Machine-learning estimates for materials that may not exist (not first-principles results).

| compound | space group | system | theory | remark | result |
|---|---|---|---|---|---|
| orthorhombic Co₂Ga₂NbHfLi | Imma, #74 | - | ML-DFT (r2SCAN) | - | αs (opaque sample) 45.1 % |
| scheelite-type BaWO₄(001)/Rh(111) interface | - | - | ML-r2SCAN+rVV10 | - | interface spacing 2.09 Å |
| tetragonal Mg₄BaS₅ | I4/mmm, #139 | T = 300 K | ML-r2SCAN+rVV10 | - | κL 2.60 W/(m·K) |
| monoclinic C₁₀H₁₂N₂O₅ | P2₁, #4 | - | ML-r2SCAN+rVV10 | - | energy separation to the next conduction band 0.01 eV |
| RbRuSe2 | C2/c | - | ML-hybrid DFT (HSE06) | - | predicted min. direct gap 1.08 eV |
| tetragonal InPtCaP₂ | P4/nmm, #129 | - | ML-DFT (r2SCAN) | - | width of the hyperbolic region 0.146 eV |
| monoclinic ScHo₆YO₁₂ | P2₁, #4 | - | ML-DFT (r2SCAN) | - | linear birefringence 0.013 |
| monoclinic BiCeTl₂S₄ | P2/m, #10 | - | ML-r2SCAN+rVV10 shifted to the HSE06 gap | - | optical birefringence (λ → ∞) 0.049 |
| orthorhombic Co₂Mn₃Na₃Se₂O₁₆ | Pmma, #51 | - | ML-r2SCAN+U shifted to the HSE06 gap | - | direct contribution to the absorption coefficient at 589 nm 0.1 per μm |
| tetragonal MgFeZr₂Sb₂ | I4̄2d, #122 | - | ML-DFT (r2SCAN) | - | refractive index 4.42 |
| tetragonal Al₇Ca₂Si | I4̄, #82 | - | ML-DFT (r2SCAN) | - | atomic volume 21.1 Å³/atom |
| WIr on Si(111) | - | - | ML-r2SCAN with HSE06 band edges | this method failed a lab check | p-type SBH 0.47 eV |
| La2OS2 | Pnma | (101) surface | ML-DFT (r2SCAN) | - | position of filled surface states above the valence band edge 0.283 eV |
| hexagonal In₉La₂Ba | P6₃/mmc, #194 | - | ML-DFT (r2SCAN) | - | ħω_p (intraband, unscreened) 3.48 eV |
| cubic Ga₁₂PtTb₄ | P4̄3m, #215 | - | ML-DFT (r2SCAN) | - | minimum unscreened plasma energy over polarizations 2.39 eV |
| tetragonal Rh₃Zn₉SrBa₂ | P4/mmm, #123 | - | ML-DFT (r2SCAN) | - | (ρλ)_max (worst transport axis) 29.5 ×10⁻¹⁶ Ω m² |
| monoclinic PtPdTe | C2/m, #12 | - | ML-DFT (r2SCAN) | - | vibrational Helmholtz energy A_vib at 1000 K -500 meV per atom |
| rhombohedral Sn₆AgNi | R3̄, #148 | - | ML-DFT (r2SCAN) | - | atomic volume 23.9 Å³/atom |
| Li2FeGeTe4 | I-42m | - | ML-r2SCAN+rVV10 shifted to the HSE06 gap | - | direct contribution to the absorption coefficient at 589 nm 15.7 per μm |
| CdGaAsSe | P3m1 | - | ML-r2SCAN+rVV10 | - | density-of-states mass md* for holes 1.17 mₑ |
| rhombohedral Sc₈GeSn₃Te₄ | R3̄m, #166 | - | ML-r2SCAN+rVV10 | - | cohesive energy including spin-orbit coupling 4.60 eV per atom |
| rhombohedral Ta₃C₂P | R3m, #160 | - | ML-DFT (r2SCAN) | - | stiffness coefficient c11 494 GPa |
| Mg3PoTeSe | P1 | at 300 K | ML-DFT (r2SCAN) | - | CV/V 1.21 MJ/(m³ K) |
| CsRb2KV2O7 | C2/m | - | ML-DFT (r2SCAN) | - | negative ratio of transverse to axial strain 0.302 |
| monoclinic CuInNaCl₃F₃ | C2, #5 | - | ML-r2SCAN+rVV10 | - | electron DOS mass mde 15.6 mₑ |
| rhombohedral SnBi₂CaO₆ | R3, #146 | - | ML-DFT (r2SCAN) | - | electron polaron stabilization energy 157 meV |
| monoclinic Tl₃Sr₅F₁₉ | Cc, #9 | - | ML-r2SCAN+U shifted to the HSE06 gap | - | birefringence at 589 nm 0.0133 |
| YZnSiTe3 | Cmcm | - | ML-r2SCAN+rVV10 | - | crystallographic density Dx 5.27 g/cm^3 |
| YRh2Ga2 | P4/nmm | - | ML-DFT (r2SCAN) | - | negative of the ratio of the real to the imaginary part of the permittivity at 633 nm 0.20 |
| Na4AlGa3C8O24 | R-3 | - | ML-DFT (r2SCAN) | - | electron effective mass along [001] 1.71 mₑ |
| Al2PdBi2 | Ibam | - | ML-DFT (r2SCAN) | - | negative of the ratio of the real to the imaginary part of the permittivity at 633 nm 0.17 |
| orthorhombic Au₃Rh₇Al₁₈Pu₆Ca₂ | Cmmm, #65 | - | ML-DFT (r2SCAN) | - | ε″ (interband, 0.5 eV) 65 |